* rhombohedral MoIn6O12 (space group R-3), Sn_In: an ML model of the study of a defect (r2SCAN, against HSE06's band edges) (remark: further charges may be stable) mid-gap defect formation energy in the most favourable chemical-potential limit -0.97 eV
* non-crystalline Si0.55Y0.29Al0.16O1.77: ML-r2SCAN+rVV10 (remark: a learned potential made the glass) formation energy E_f -3.27 eV/atom
* RbBr (100)/Mg3P2 (110) stack: ML-r2SCAN+rVV10 (remark: this method failed a lab check) ideal work of separation 0.39 J/m^2
* Cu3Au (111) on an ilmenite-type ZnTiO3 (0001) substrate: ML-r2SCAN+rVV10 with HSE06 band edges electron injection barrier 2.17 eV
* hexagonal Ru8NbMnTa10 (space group P-6): ML-DFT-r2SCAN bulk elastic modulus 257 GPa
* monoclinic TiS3 (space group P21/m), P_S: ML-r2SCAN+rVV10 with HSE06 band edges (remark: further charges may be stable) trap level E_t − E_v (0/-) 0.51 eV
* orthorhombic Sn2LiSe4 (space group Fdd2): ML-r2SCAN+rVV10 bulk elastic modulus 25.8 GPa
* ScPt3 (100)/HfSe3 (001) stack: ML-r2SCAN+rVV10 (remark: this method failed a lab check) ideal work of separation 1.56 J/m^2
* Ti3SnO7 (space group P-1), O on Sn's site, in the growth that favours it most: ML-r2SCAN with HSE06 band edges (remark: further charges may be stable) formation energy with the Fermi level at midgap 2.24 eV
* Gd2GeO4S (space group Pbcm): ML-DFT-HSE06 predicted VBM–CBM gap 3.49 eV
* amorphous Ge11S71Te9Se9: ML-r2SCAN+rVV10 (remark: a learned potential made the glass) gravimetric density 2.86 g/cm³
* cubic MgSr3O (space group Pm-3m): ML-r2SCAN+rVV10 ΔH_f -1.20 eV/atom
* Rh2SiSe3 (space group Cc), (010) surface, from the bulk band edges: ML-DFT-HSE06 valence band maximum below the vacuum level 5.62 eV
* amorphous Nb0.7Rh0.3O2.2/Si heterojunction: ML-r2SCAN with hybrid band edges (remark: a learned potential made the glass; this method failed a lab check) CBO (Nb0.7Rh0.3O2.2 relative to Si) 0.30 eV
* hexagonal Nb3GdO6 (space group P6322): ML-DFT-r2SCAN hole effective mass 0.66 m0
* cubic Bi4Ni3O6F6 (space group I-43m), pair of Ni_Bi and Bi_Ni antisite defects, charge: 0: ML-r2SCAN+U antisite pair formation energy (nearby sites) 2.63 eV
* triclinic C22H20F2N4O6S2 (space group P-1): ML-r2SCAN+rVV10 ΔH_f -0.28 eV/atom
* InAs/In0.4375Al0.5625As0.5625Sb0.4375 on In0.875Al0.125As(001): ML-HSE06 + spin-orbit coupling (remark: this method failed a lab check) VBO (InAs relative to In0.4375Al0.5625As0.5625Sb0.4375) -0.09 eV
* SnB4O7 (space group Pmn21), Be on B's site, in the growth that favours it most: ML-r2SCAN with HSE06 band edges (remark: further charges may be stable) formation energy with the Fermi level at midgap -0.32 eV
* monolayer antimonene on AuAl2(111): ML-r2SCAN+rVV10 with HSE06 band edges (remark: this method failed a lab check) electron injection barrier 0.73 eV
* rhombohedral Fe7MnPa2O18 (space group R3m), evaluated at temperature T = 300 K: ML-r2SCAN+U κ_lat without phonon-isotope scattering 4.1 W/m·K
* triclinic Ca6Ba9Te5O10 (space group P1): ML-r2SCAN+rVV10 (remark: without LO-TO splitting) highest phonon wavenumber at q = 0 (without LO–TO splitting) 484 cm^-1
* tetragonal TaHfGe (space group P4/nmm), neutral V_Ge, Ge-rich limit: ML-DFT-r2SCAN defect formation energy 3.99 eV
* In0.3125Al0.6875As0.3125P0.6875/AlAs on GaSb(001): ML-HSE06 + spin-orbit coupling (remark: this method failed a lab check) VBO (In0.3125Al0.6875As0.3125P0.6875 relative to AlAs) -0.04 eV